Rough figures, taken from calculations and perturbed at random

* C (Fd-3m), Be-on-C substitution as a nearest neighbour of a vacancy on the C sublattice: approximate HSE06 complex binding energy, Be_C(-2) + v_C(0) → Be_C–v_C(-2) 3.68 eV
* diamond-cubic Ge, nearest-neighbor pair of a Li_i interstitial and a V_Ge vacancy: approximate HSE06 (remark: the atom fills the vacancy) stabilization energy of the pair in v_Ge(-2) + Li_i(+1) → v_Ge–Li_i(-1) 1.15 eV
* AlAs, diffusing Be interstitials in charge state +2, zinc-blende: approximate r2SCAN long-range migration barrier (in all three dimensions) 0.91 eV
* beta-Si3N4, 1NN complex of interstitial O with Al on the Si sublattice: approximate HSE06 neutral binding energy 0.95 eV
* zinc-blende GaP, 1NN complex of the N-on-P substitution with the S_P substitutional defect: approximate HSE06 binding energy at E_F = the valence band's top 0 eV
* rhombohedral LaAlO3, N in place of one O atom beside substitutional Ca on the La sublattice: approximate HSE06 energy gain upon Ca_La(0) + N_O(+4) → Ca_La–N_O(+4) 1.98 eV
* h-BN, C-on-B substitution and the Be-on-B substitution side by side: approximate HSE06 binding energy (positive if they attract) (Fermi level at mid-gap) 1.51 eV
* 4H-SiC, Cl_C-V_Si complex: approximate HSE06 (remark: v_Si(-4) may not be converged; v_Si can rearrange into a lower defect) binding energy (positive if they attract) (Fermi level at the conduction band's bottom) 5.33 eV
* HfO2 (Pca21), Ar migration by the interstitial mechanism, polar orthorhombic, charge 0: approximate HSE06 kinetic barrier to long-range diffusion (along [1 0 0]) 1.64 eV
* orthorhombic Si2N2O, nearest-neighbor pair of a V_N vacancy and Al substituting for Si: approximate HSE06 (remark: Al_Si–v_N can rearrange into a lower defect; v_N(0) can rearrange into a lower defect; v_N can rearrange into a lower defect) binding energy for all-neutral constituents 4.65 eV
* alpha-Al2O3, complex of C replacing an Al atom and Zn on the Al site: approximate HSE06 (remark: C_Al–Zn_Al(-6) has rearranged away from the named sites; the host may rearrange around C_Al–Zn_Al(-6); C_Al–Zn_Al(-6) may not be converged; the host may rearrange around C_Al(-3)) binding energy with the Fermi level at the conduction band's bottom 2.07 eV
* LiTaO3 (R3c), diffusing N interstitials [-3], rhombohedral: approximate HSE06 rate-limiting migration barrier (in all three dimensions) 1.56 eV
* wurtzite AlN, Si on the Al site next to a vacant Al site: approximate HSE06 (remark: v_Al can rearrange into a lower defect) energy released by the reaction Si_Al(+1) + v_Al(0) → Si_Al–v_Al(+1) 0.34 eV
* zircon, ZrSiO4, Zr monovacancy immediately neighbouring a single H interstitial: approximate HSE06 (remark: v_Zr(-4) may not be converged) complex binding energy, v_Zr(-4) + H_i(+1) → v_Zr–H_i(-3) 2.68 eV
* Ga2O3 (C2/m), As in interstitial configuration with charge +5, β-phase: approximate r2SCAN (remark: r2SCAN's barrier changed by +0.31 eV from the smaller supercell to the larger, so it may not be converged in the cell's size; In r2SCAN a form with the displaced host atom further from the guest, or the host further rearranged, lies up to 0.4 eV below the lowest compact form) migration barrier (along [0 0 1]) 1.66 eV
* HfZrO4 (Pc), F_O-O_i complex, an ordered alloy: approximate HSE06 (remark: the host may rearrange around F_O–O_i(0)) binding energy, neutral complex from neutral partners 3.03 eV